These calculated values have been blurred a little, so none is exact

approximate HSE06 hybrid DFT predicts that the V<sub>O</sub>–Ga<sub>Zr</sub> center in monoclinic zirconium dioxide has a transition level above valence band (-1/-2) of 5.09 eV.
approximate HSE06 hybrid DFT gives the Na<sub>Zn</sub>–N<sub>O</sub> center in wurtzite zinc oxide (remark: the host may rearrange around N_O(+3); a level of Na_Zn may be missing) a binding energy (positive if they attract) (N_O(+3) + Na_Zn(-1) → N_O–Na_Zn(+2)) of 2.28 eV.
approximate HSE06 hybrid DFT gives the Mg<sub>Al</sub>–C<sub>O</sub> center in α-aluminum oxide (remark: C_O–Mg_Al(+5) may not be converged; C_O(+6) may not be converged) a binding energy (positive if they attract) (C_O(+6) + Mg_Al(-1) → C_O–Mg_Al(+5)) of 3.04 eV.
approximate HSE06 hybrid DFT predicts that the Ti<sub>Ga</sub>–In<sub>Ga</sub> center in beta-gallium(III) oxide in C2/m has a transition level above valence band (+1/0) of 3.2 eV.
approximate HSE06 hybrid DFT predicts that the H<sub>i</sub>–B<sub>Si</sub> center in 4H-silicon carbide in P6<sub>3</sub>mc has a binding energy (positive if they attract) (B_Si(-1) + H_i(0) → B_Si–H_i(-1)) of 1.27 eV.
approximate HSE06 hybrid DFT predicts that the Fe<sub>i</sub>–Ge<sub>Si</sub> center in diamond cubic silicon in Fd-3m has a binding energy (positive if they attract) (Ge_Si(0) + Fe_i(0) → Ge_Si–Fe_i(0)) of 0.13 eV.
approximate HSE06 hybrid DFT predicts that the Ti<sub>Al</sub>–Si<sub>Al</sub> center in 2H-aluminum nitride has a binding energy (positive if they attract) (between neutral defects) of 1.27 eV.
approximate HSE06 hybrid DFT predicts that Ge on Si's site next to interstitial Li in alpha-quartz SiO2 in P3221 has a binding energy (positive if they attract) (between neutral defects) of 1.92 eV.
approximate HSE06 hybrid DFT predicts that diffusion of interstitial Zr in rhombohedral yttrium oxyfluoride in R-3m (rhombohedral, +4 charge state) (remark: In r2SCAN the search met a form with two or more host atoms on other elements' sites, 3.4 eV under the path's top; The lowest form's or the saddle's largest moves, in the smaller cell and then in HSE06, add up to over 0.8 Å, so HSE06's value is less sure) has a migration barrier (within the (0 0 1) plane) of 3.7 eV.
approximate HSE06 hybrid DFT predicts that Bi on Ge's site next to interstitial O in diamond-cubic Ge in Fd-3m has a binding energy (positive if they attract) (Fermi level at mid-gap) of 0.02 eV.
approximate HSE06 hybrid DFT gives the Ti<sub>Hf</sub>–C<sub>O</sub> center in monoclinic hafnia a binding energy (positive if they attract) (Fermi level at mid-gap) of 1.54 eV.
approximate r2SCAN meta-GGA predicts that As migration by the vacancy mechanism in NiSi2 in Fm-3m (fluorite-type, on Si's site, paired with a vacancy of Si) has a migration barrier (in all three dimensions) of 1.72 eV.
approximate HSE06 hybrid DFT gives the Mg<sub>Ga</sub>–Ga<sub>As</sub> center in zinc-blende gallium arsenide a binding energy (positive if they attract) (Ga_As(+1) + Mg_Ga(-1) + 3 h⁺ → Ga_As–Mg_Ga(+3)) of 0.99 eV.
approximate HSE06 hybrid DFT gives a vacancy of Ga next to a vacancy of P in zinc-blende GaP in F-43m (remark: v_Ga can rearrange into a lower defect; v_P can rearrange into a lower defect) a binding energy (positive if they attract) (v_Ga(-2) + v_P(-1) → v_Ga–v_P(-3)) of 1.26 eV.
approximate r2SCAN meta-GGA predicts that vacancy-mediated Cl diffusion on the O sublattice in trigonal germania in P3<sub>1</sub>21 (α-quartz, +1 charge state) has a migration barrier (along [0 0 1]) of 3.55 eV.
approximate HSE06 hybrid DFT gives the Si<sub>N</sub>–Al<sub>Si</sub> center in beta-silicon nitride in P6<sub>3</sub>/m (remark: Al_Si–Si_N(+4) may not be converged) a binding energy (positive if they attract) (Al_Si(0) + Si_N(+2) + 2 h⁺ → Al_Si–Si_N(+4)) of 3.75 eV.
approximate r2SCAN meta-GGA predicts that Cr migration by the vacancy mechanism in Mo in Im-3m (bcc, on Mo's site, paired with a vacancy of Mo) has a migration barrier (in all three dimensions) of 1.73 eV.
approximate HSE06 hybrid DFT predicts that the Ga<sub>i</sub>–Al<sub>Ga</sub> center in wurtzite gallium nitride (remark: Al_Ga–Ga_i(+3) has rearranged away from the named sites) has a binding energy (positive if they attract) (Al_Ga(0) + Ga_i(+3) → Al_Ga–Ga_i(+3)) of 0.71 eV.
approximate HSE06 hybrid DFT predicts that the C<sub>As</sub>–C<sub>As</sub> center in cubic boron arsenide has a binding energy (positive if they attract) (C_As(-1) + C_As(-1) + 2 h⁺ → C_As–C_As(0)) of 0.28 eV.
approximate HSE06 hybrid DFT predicts that diffusion of interstitial B in hexagonal beryllium oxide in P6<sub>3</sub>mc (wurtzite, -1 charge state) has a migration barrier (within the (0 0 1) plane) of 0.75 eV.
approximate HSE06 hybrid DFT predicts that Cl migration by the interstitial mechanism in InGaAs2 in P-4m2 (ordered zinc-blende, charge -1) (remark: The lowest form's or the saddle's largest moves, in the smaller cell and then in HSE06, add up to over 0.8 Å, so HSE06's value is less sure) has a migration barrier (within the (0 0 1) plane) of 0.7 eV.
approximate HSE06 hybrid DFT predicts that the V<sub>In</sub>–Sn<sub>Ga</sub> center in monoclinic IGZO in P2/m (ordered mixed crystal) (remark: the host may rearrange around Sn_Ga–v_In(+1); Sn_Ga–v_In can rearrange into a lower defect; the host may rearrange around v_In(0)) has a binding energy (positive if they attract) (Sn_Ga(+1) + v_In(0) → Sn_Ga–v_In(+1)) of 0.32 eV.
approximate HSE06 hybrid DFT predicts that the Si<sub>Al</sub>–N<sub>O</sub> center in rhombohedral perovskite LAO has a binding energy (positive if they attract) (N_O(+3) + Si_Al(+1) → N_O–Si_Al(+4)) of 0.22 eV.
approximate HSE06 hybrid DFT gives the V<sub>O</sub>–C<sub>O</sub> center in cubic indium(III) oxide (remark: the host may rearrange around C_O–v_O(+4)) a binding energy (positive if they attract) (C_O(+2) + v_O(+2) → C_O–v_O(+4)) of 0.24 eV.